{"compound": "Ti4Pt5Al", "space_group": "I-42d", "system": "neutral Al vacancy, Al-rich", "method": "ML-r²SCAN", "energy of formation [eV]": 2.34}
{"compound": "NiInGa2", "space_group": "Cmcm", "method": "ML-r²SCAN", "heat of formation [eV/atom]": -0.17}
{"compound": "tetragonal La₆AuZn", "space_group": "I4/mmm", "method": "ML-r²SCAN", "bulk modulus B_0 [GPa]": 34.3}
{"compound": "Sn(100)/Ta₂O₅(100) interface", "method": "ML-r2SCAN+rVV10 with HSE06 band edges", "n-SBH [eV]": 0.47}
{"compound": "I222 Ag2BaSnS4(010) on R-3m KDyS2(0001)", "method": "ML-r2SCAN+rVV10 with HSE06 band edges", "remark": "4f levels left out", "valence band discontinuity ΔE_v (positive if higher in the film) [eV]": -1.16}
{"compound": "triclinic SrPr₉Hf₄As₆F₂₇", "space_group": "P1̄", "method": "ML-r²SCAN", "remark": "without LO-TO splitting", "highest-frequency Γ mode without LO–TO splitting [cm^-1]": 490}
{"compound": "monolayer WSi2N4 on TiC(100)", "method": "ML-r2SCAN+rVV10", "unrelaxed work of adhesion [J/m^2]": 0.40}
{"compound": "amorphous Si₀.₈Al₀.₂O₁.₃₈N₀.₃₅ in contact with GaN", "method": "ML-r2SCAN with hybrid band edges", "remark": "a learned potential made the glass; this method failed a lab check", "conduction band offset (insulator relative to the semiconductor) [eV]": 3.53}
{"compound": "YMgAl4", "space_group": "P63mc", "system": "(20-23) surface", "method": "ML-r²SCAN", "surface energy per unit area [J/m^2]": 1.15}
{"compound": "orthorhombic LaGaTe", "space_group": "Cmcm", "method": "ML-r2SCAN+rVV10", "modulus of elasticity in shear [GPa]": 30.1}
{"compound": "interface between TaSi₃ and amorphous SiO₂", "method": "ML-r²SCAN", "remark": "a learned potential made the glass; this method failed a lab check", "effective workfunction Φ_eff [eV]": 4.35}
{"compound": "cubic Li₂Fe₁₇Ge₇O₃₃", "space_group": "Fd3̄m", "method": "ML-r2SCAN+U", "remark": "without LO-TO splitting", "highest-frequency Γ mode without LO–TO splitting [cm^-1]": 742}
{"compound": "cubic CsF(110)/orthorhombic Bi₂GeO₅(100), fit 2", "method": "ML-r2SCAN+rVV10", "remark": "this method failed a lab check", "work of separation [J/m^2]": 0.69}
{"compound": "silver-germanium-sulfur glass (7 at.% Ag, 19 at.% Ge and 74 at.% S)", "method": "ML-r2SCAN with HSE06's shift", "remark": "a learned potential made the glass; this method failed a lab check", "predicted Tauc gap [eV]": 1.94}
{"compound": "monoclinic BaAu₂GeTe₂S₂", "space_group": "C2", "method": "ML-HSE", "predicted energy gap [eV]": 1.07}
{"compound": "orthorhombic BeZn₇Cu₁₆O₃₁", "space_group": "Pbcn", "method": "ML-r2SCAN+U", "modulus of elasticity in shear [GPa]": 62}